At the ML-r2SCAN+rVV10 level, melt-quenched amorphous Te39Sb23Sn19Zr19 (remark: a learned potential made the glass) shows a mean coordination of 4.5. At the ML-r2SCAN+U level, Sr2La2NiW2O12 (R-3m) shows a log moment slope with log volume of 0.00. According to ML-r²SCAN, TlBa2LaCu2O7 (Pmm2) has a distance to the next valence band of its spin of 0.007 eV. At the ML-HSE level, Pb26H22N4O10Zn2 (P-1) shows an estimated band gap with spin-orbit coupling of 1.76 eV. According to ML-r²SCAN, HfPdAl2 (P4/mmm) has a reflectance (450 nm) of 48.2 %. At the ML-r2SCAN + spin-orbit coupling level, Cs2PtBr3Cl (Amm2) shows a r2SCAN gap with the coupling of 1.83 eV. According to ML-r2SCAN+U, Pb2YCu3O6 (P4/mmm) has a largest spin moment within a sphere of 0.61 μB. According to ML-r²SCAN, BaInZn4 (Immm) has a width of hyperbolic range of 0.000 eV. At the ML-r2SCAN+U level, copper tungstate (CuWO4) (P2/c) shows a mean field temperature of 26.2 K. According to ML-r²SCAN, BaSrGa3 (Cmcm) has an interband ε2 (1.25 eV) of 18.4. According to ML-r²SCAN, Nd2Ga13Co18Ir3 (R-3m) (remark: 4f moments left out) has a log moment slope with log volume of 1.57. According to ML-r²SCAN, Mg2ZrCr2B6Mo (R-3m) has a resistivity times mean free path of 41.3 ×10⁻¹⁶ Ω m². According to ML-r²SCAN, CsHf2N3 (I4mm) (temperature: 300 K) has a frequency below which heat is carried (90%) of 329 cm-1. At the ML-r2SCAN shifted to the HSE06 gap level, calcium hydride (CaH2) (P63/mmc) shows a refractive index at 589 nm (along c) of 2.19. At the ML-r²SCAN level, Ca2Rh2In3Ga (Cm) shows a cohesive energy with spin-orbit coupling of 3.66 eV/atom. According to ML-r²SCAN, Ag9Sb8O24 (Pm) has an elastic constant (C44) of 38.3 GPa. According to ML-HSE, F on O's site in V2O5 (Pnma) (remark: further charges may be stable) has a transition level below conduction band (+1/0) of 1.11 eV. At the ML-r²SCAN level, Y3Pt2AuAl3 (P-62m) shows a universal anisotropy index of 1.00. According to ML-r²SCAN, BaLa2Po4 (Pnma) has a total infrared intensity of 1289 km/mol. According to ML-r²SCAN, Sr2Cr2Cu3Sb2O13 (Pmm2) has a distance to the next valence band of its spin of 0.011 eV. According to ML-r²SCAN, Tl2Os3O7 (P-1) has a vibrational free energy (100 K) of 55.7 meV/atom. At the ML-r²SCAN level, the (110) surface of LaVO4 (I41/amd) shows a filled surface states above valence top of 0.321 eV. At the ML-r²SCAN level, Hf2Zr3Ti8Ge12Rh14 (P2) shows a universal anisotropy index of 0.162. At the ML-r2SCAN shifted to the HSE06 gap level, MgNd2BeO5 (P21/c) shows a refractive index at long wavelengths of 1.99. At the ML-r²SCAN level, CaThC4 (C2/m) shows a colour CIELAB (L*) of 59.0. At the ML-r²SCAN level, ZnHf3Al8 (R3m) shows a reflectance (633 nm) of 61.6 %. At the ML-r²SCAN level, TmHf2Co3 (I4/mcm) shows a plasmonic quality −ε1/ε2 at 633 nm of 0.01. According to ML-r²SCAN, Zn10Ga2Ni5Sn3Rh20 (P4mm) has an interband ε2 (0.75 eV) of 39.4. At the ML-r2SCAN+U level, Cs12AlTlBr6O6 (Pnma) shows a Poisson ratio of 0.300. At the ML-r2SCAN+U and HSE06 level, Mg2Zn3Cu4F18 (Pmn21) shows an electronic polarisability of 21.3 Å³ per formula unit. At the ML-r2SCAN+rVV10 level, Cu3SnS4 (Pmm2) shows a sunlight absorbed by an opaque piece of 70.2 %. According to ML-r²SCAN, Zr3Rh (Pm-3n) has an interband ε2 (0.75 eV) of 63.